formula, space group, method, largest intraband plasma frequency [eV]
VRh4Cu2Si, "P4/mmm, tetragonal", ML-DFT-r2SCAN, 3.3
Y2ZnAu, "P4/mmm, tetragonal", ML-DFT-r2SCAN, 4.5
Au2Ga4V3, P3m1, ML-DFT-r2SCAN, 3.1
Ba2Pt3AuSi4, "P-4m2, tetragonal", ML-DFT-r2SCAN, 5.0
K2Cr, "P6/mmm, hexagonal", ML-DFT-r2SCAN, 2.6
Mg5Rh2, "P6_3/mmc, hexagonal", ML-DFT-r2SCAN, 4.1
LaMg2In2, "P2_1/c, monoclinic", ML-DFT-r2SCAN, 3.2
Fe4IrCu5, "P4/mmm, tetragonal", ML-DFT-r2SCAN, 6.0
TaAlPd6, "I4/mmm, tetragonal", ML-DFT-r2SCAN, 4.1
Mg15Co6Ni12RuRh2, "R3m, rhombohedral", ML-DFT-r2SCAN, 3.8
Ca2Hf3Ta4W7Au, "P31m, trigonal", ML-DFT-r2SCAN, 3.7
La2Sc4NiIr, "Amm2, orthorhombic", ML-DFT-r2SCAN, 2.7
BaFePt5, "P4/mmm, tetragonal", ML-DFT-r2SCAN, 3.9
LaIr2Pd7, "I4/mmm, tetragonal", ML-DFT-r2SCAN, 4.1
SrIrZnAu2, "P4/nmm, tetragonal", ML-DFT-r2SCAN, 4.3
LiTi9Co2C9, "P4/mmm, tetragonal", ML-DFT-r2SCAN, 2.8
Ti16B12Mo3N6, "P2/c, monoclinic", ML-DFT-r2SCAN, 3.1
Dy3MgMnSi3, "P-4m2, tetragonal", ML-DFT-r2SCAN, 2.1
Ir2InSb, "P-6m2, hexagonal", ML-DFT-r2SCAN, 6.6
Sr13La13Ag6, "P4_2/n, tetragonal", ML-DFT-r2SCAN, 1.5
ZrMn2V9, "R-3, rhombohedral", ML-DFT-r2SCAN, 2.8
As2Mg12Au7, "P-6, hexagonal", ML-DFT-r2SCAN, 4.7
Y3Mg3Rh2Ir, "P-62m, hexagonal", ML-DFT-r2SCAN, 3.6
Ag4Cr, I4/m, ML-DFT-r2SCAN, 5.9